Task: estimate the ML-revTPSS result for MgZnAl4 [Cmcm].
Answer: formation energy 0.04 eV/atom

Q: What does ML-DFT-r2SCAN give for Cu<sub>3</sub>PdSc<sub>4</sub>Si<sub>6</sub> [Cmcm, #63]?
A: The formation energy is -0.66 eV/atom.

Q: What does ML-DFT-r2SCAN give for HfRh<sub>2</sub>Sb<sub>2</sub>Zr [P-4m2, #115]?
A: The formation energy is -1.09 eV/atom.

Q: What does ML-r2SCAN+rVV10 give for AsGdGeO<sub>6</sub> [P321, #150]?
A: The formation energy is -2.33 eV/atom.

Task: estimate the ML-DFT-r2SCAN result for GaP<sub>15</sub>Te<sub>48</sub> [Cm, #8].
Answer: formation energy 0.06 eV/atom

Task: estimate the ML-r2SCAN+rVV10 result for La<sub>6</sub>RhS<sub>5</sub> [C2/m, #12].
Answer: formation energy -2.16 eV/atom

Task: estimate the ML-DFT-r2SCAN result for trigonal CeF6KNa [P-3].
Answer: formation energy -3.65 eV/atom

Task: estimate the ML-DFT-r2SCAN result for Y6Zn2S3 [C2/m].
Answer: formation energy -1.33 eV/atom

Q: What does ML-DFT-r2SCAN give for Y3Pt4Ge6 [P21/m]?
A: The formation energy is -0.93 eV/atom.

Task: estimate the ML-DFT-r2SCAN result for Li<sub>3</sub>Ni<sub>4</sub>Sn<sub>2</sub> [P-3m1, #164].
Answer: formation energy -0.19 eV/atom

Task: estimate the ML-DFT-r2SCAN result for Pa6In2Ge2B [C2/m].
Answer: formation energy -0.31 eV/atom

Q: What does ML-DFT-r2SCAN give for In<sub>4</sub>LaSb<sub>12</sub> [Im-3, #204]?
A: The formation energy is -0.16 eV/atom.

Task: estimate the ML-r2SCAN+rVV10 result for As<sub>3</sub>Ba<sub>3</sub>CuLi<sub>2</sub> [Cmcm, #63].
Answer: formation energy -1.06 eV/atom

Q: What does ML-DFT-r2SCAN give for IrSb<sub>5</sub>Ti<sub>10</sub> [I422, #97]?
A: The formation energy is -0.62 eV/atom.

Task: estimate the ML-DFT-r2SCAN result for Zr5GaBi3 [P63/mcm].
Answer: formation energy -0.59 eV/atom

Q: What does ML-DFT-r2SCAN give for N<sub>2</sub>NiZr [Cmcm, #63]?
A: The formation energy is -0.94 eV/atom.